Surrogate-model predictions for known or invented materials

Q: What does ML-HSE06+SOC give for the Ga0.125In0.875P/Al0.6875Ga0.3125As0.9375P0.0625 heterojunction on a (001) GaAs0.4375P0.5625 substrate (remark: this method failed a lab check)?
A: The barrier height for holes going from In0.875Ga0.125P to Al0.6875Ga0.3125As0.9375P0.0625 is 0.06 eV.

Q: What does ML-HSE06+SOC give for the Ga0.625Al0.375N/Ga0.75In0.25N heterojunction on a (0001) Al0.5Ga0.5N substrate (remark: this method failed a lab check)?
A: The barrier height for holes going from Al0.375Ga0.625N to In0.25Ga0.75N is -0.62 eV.

Q: What does ML-HSE06+SOC give for the Zn0.75Mg0.25Se0.25Te0.75/Al0.25Ga0.75As0.125Sb0.875 heterojunction on a (110) GaSb substrate (remark: this method failed a lab check)?
A: The barrier height for holes going from Zn0.75Mg0.25Se0.25Te0.75 to Al0.25Ga0.75As0.125Sb0.875 is -0.98 eV.

Task: estimate the ML-HSE06+SOC result for Al0.375Ga0.625As/AlAs on GaSb(001) (remark: this method failed a lab check).
Answer: barrier height for holes going from Al0.375Ga0.625As to AlAs 0.35 eV

Q: What does ML-HSE06+SOC give for the In0.1875Al0.125Ga0.6875N/In0.125Al0.5Ga0.375N heterojunction on a (0001) GaN substrate (remark: this method failed a lab check)?
A: The barrier height for holes going from In0.1875Al0.125Ga0.6875N to In0.125Al0.5Ga0.375N is 0.30 eV.

Task: estimate the ML-HSE06+SOC result for the ZnTe0.75S0.25/Mg0.5Hg0.5Se heterojunction on a (001) GaSb substrate (remark: this method failed a lab check).
Answer: barrier height for holes going from ZnS0.25Te0.75 to Hg0.5Mg0.5Se 0.73 eV

Task: estimate the ML-HSE06+SOC result for the AlSb0.375As0.625/In0.75Ga0.25As0.5P0.5 heterojunction on a (001) In0.5Al0.5As substrate (remark: this method failed a lab check).
Answer: barrier height for holes going from AlAs0.625Sb0.375 to In0.75Ga0.25As0.5P0.5 0.11 eV

Task: estimate the ML-HSE06+SOC result for the InAs/Al0.5625In0.4375Sb heterojunction on a (001) AlAs0.9375Sb0.0625 substrate (remark: this method failed a lab check).
Answer: barrier height for holes going from InAs to In0.4375Al0.5625Sb -0.69 eV

Task: estimate the ML-HSE06+SOC result for the ZnTe0.125Se0.875/Ge heterojunction on a (001) Ge substrate (remark: this method failed a lab check).
Answer: barrier height for holes going from ZnSe0.875Te0.125 to Ge -1.21 eV

Task: estimate the ML-HSE06+SOC result for the InP0.25As0.75/Ga0.8125Al0.1875Sb heterojunction on a (001) Al0.5Ga0.5As0.25Sb0.75 substrate (remark: this method failed a lab check).
Answer: barrier height for holes going from InAs0.75P0.25 to Al0.1875Ga0.8125Sb -0.68 eV

Q: What does ML-HSE06+SOC give for the CdTe0.9375S0.0625/Hg0.375Cd0.625S0.25Te0.75 heterojunction on a (001) Hg0.25Zn0.75Te substrate (remark: this method failed a lab check)?
A: The barrier height for holes going from CdS0.0625Te0.9375 to Hg0.375Cd0.625S0.25Te0.75 is -0.01 eV.

Q: What does ML-HSE06+SOC give for the Zn0.875Cd0.125O/Zn0.9375Cd0.0625O heterojunction on a (0001) In0.3125Ga0.6875N substrate (remark: this method failed a lab check)?
A: The barrier height for holes going from Cd0.125Zn0.875O to Cd0.0625Zn0.9375O is 0.01 eV.

Task: estimate the ML-HSE06+SOC result for In0.3125Al0.6875N/In0.125Ga0.875N on AlN(0001) (remark: this method failed a lab check).
Answer: barrier height for holes going from In0.3125Al0.6875N to In0.125Ga0.875N -0.16 eV

Task: estimate the ML-HSE06+SOC result for Hg0.3125Mg0.6875S0.5625Te0.4375/Al0.25Ga0.75Sb on InAs(110) (remark: this method failed a lab check).
Answer: barrier height for holes going from Hg0.3125Mg0.6875S0.5625Te0.4375 to Al0.25Ga0.75Sb -1.34 eV

Task: estimate the ML-HSE06+SOC result for the Ga0.8125In0.1875Sb/In0.25Al0.75As0.1875Sb0.8125 heterojunction on a (001) InAs0.6875P0.3125 substrate (remark: this method failed a lab check).
Answer: barrier height for holes going from In0.1875Ga0.8125Sb to In0.25Al0.75As0.1875Sb0.8125 0.46 eV

Task: estimate the ML-HSE06+SOC result for the In0.1875Al0.8125As0.125P0.875/MgS0.625Se0.0625Te0.3125 heterojunction on a (001) GaAs substrate (remark: this method failed a lab check).
Answer: barrier height for holes going from In0.1875Al0.8125As0.125P0.875 to MgS0.625Se0.0625Te0.3125 0.19 eV

Q: What does ML-HSE06+SOC give for InP/AlP0.4375Sb0.5625 on GaAs0.1875P0.8125(001) (remark: this method failed a lab check)?
A: The barrier height for holes going from InP to AlP0.4375Sb0.5625 is -0.53 eV.

Task: estimate the ML-HSE06+SOC result for the AlP0.5625As0.4375/In0.125Ga0.875As0.5625P0.4375 heterojunction on a (001) GaAs substrate (remark: this method failed a lab check).
Answer: barrier height for holes going from AlAs0.4375P0.5625 to In0.125Ga0.875As0.5625P0.4375 -0.60 eV

Task: estimate the ML-HSE06+SOC result for the Cd0.625Zn0.375Se/GaP0.125As0.875 heterojunction on a (001) InP substrate (remark: this method failed a lab check).
Answer: barrier height for holes going from Zn0.375Cd0.625Se to GaAs0.875P0.125 -0.91 eV

Q: What does ML-HSE06+SOC give for the In0.3125Ga0.6875As0.375Sb0.625/Ga0.25Al0.75Sb heterojunction on a (110) InP substrate (remark: this method failed a lab check)?
A: The barrier height for holes going from In0.3125Ga0.6875As0.375Sb0.625 to Al0.75Ga0.25Sb is 0.10 eV.

Task: estimate the ML-HSE06+SOC result for the Ga0.375In0.625As/In0.5Al0.5As0.5Sb0.5 heterojunction on a (001) In0.375Al0.625As substrate (remark: this method failed a lab check).
Answer: barrier height for holes going from In0.625Ga0.375As to In0.5Al0.5As0.5Sb0.5 -0.33 eV

Q: What does ML-HSE06+SOC give for the InP0.0625As0.9375/Ga0.0625Al0.9375As heterojunction on a (110) GaAs substrate (remark: this method failed a lab check)?
A: The barrier height for holes going from InAs0.9375P0.0625 to Al0.9375Ga0.0625As is 0.90 eV.

Q: What does ML-HSE06+SOC give for the Ge/Ga0.5625Al0.4375As heterojunction on a (110) In0.0625Al0.9375As substrate (remark: this method failed a lab check)?
A: The barrier height for holes going from Ge to Al0.4375Ga0.5625As is 0.87 eV.

Q: What does ML-HSE06+SOC give for the Hg0.0625Zn0.3125Mg0.625S/In0.5Al0.5As0.625P0.375 heterojunction on a (001) GaAs substrate (remark: this method failed a lab check)?
A: The barrier height for holes going from Hg0.0625Zn0.3125Mg0.625S to In0.5Al0.5As0.625P0.375 is -1.69 eV.

Q: What does ML-HSE06+SOC give for the InP0.5625As0.4375/In0.4375Al0.4375Ga0.125As0.3125P0.6875 heterojunction on a (001) InP substrate (remark: this method failed a lab check)?
A: The barrier height for holes going from InAs0.4375P0.5625 to In0.4375Al0.4375Ga0.125As0.3125P0.6875 is 0.21 eV.

Q: What does ML-HSE06+SOC give for the In0.5625Al0.0625Ga0.375As/Al0.3125Ga0.6875P0.6875Sb0.3125 heterojunction on a (001) InP substrate (remark: this method failed a lab check)?
A: The barrier height for holes going from In0.5625Al0.0625Ga0.375As to Al0.3125Ga0.6875P0.6875Sb0.3125 is -0.17 eV.

Q: What does ML-HSE06+SOC give for Ge0.875Sn0.125/Ge0.90625Sn0.09375 on Sn0.5Ge0.5(001) (remark: this method failed a lab check)?
A: The barrier height for holes going from Ge0.875Sn0.125 to Ge0.90625Sn0.09375 is -0.01 eV.

Q: What does ML-HSE06+SOC give for the Ga0.9375Al0.0625Sb/InAs heterojunction on a (110) GaAs substrate (remark: this method failed a lab check)?
A: The barrier height for holes going from Al0.0625Ga0.9375Sb to InAs is 0.72 eV.

Q: What does ML-HSE06+SOC give for the Sn/GaAs0.3125P0.4375Sb0.25 heterojunction on a (110) Si substrate (remark: this method failed a lab check)?
A: The barrier height for holes going from Sn to GaAs0.3125P0.4375Sb0.25 is 0.53 eV.

Task: estimate the ML-HSE06+SOC result for Al0.1875Ga0.8125Sb/MgS0.6875Se0.3125 on Cd0.625Mg0.375S(001) (remark: this method failed a lab check).
Answer: barrier height for holes going from Al0.1875Ga0.8125Sb to MgS0.6875Se0.3125 2.54 eV

Task: estimate the ML-HSE06+SOC result for the Cd0.625Zn0.375Se/In0.25Al0.75As0.625Sb0.375 heterojunction on a (110) CdS0.125Se0.875 substrate (remark: this method failed a lab check).
Answer: barrier height for holes going from Zn0.375Cd0.625Se to In0.25Al0.75As0.625Sb0.375 -0.98 eV

Task: estimate the ML-HSE06+SOC result for the Al0.375Ga0.625As0.875P0.125/ZnSe0.6875S0.3125 heterojunction on a (110) In0.475Al0.525As substrate (remark: this method failed a lab check).
Answer: barrier height for holes going from Al0.375Ga0.625As0.875P0.125 to ZnS0.3125Se0.6875 0.80 eV